tetragonal CaTiAs$_{2}$O$_{8}$ in I$\bar{4}$m2 by ML-r2SCAN -> square of the largest thickness-shear coupling factor k 6 %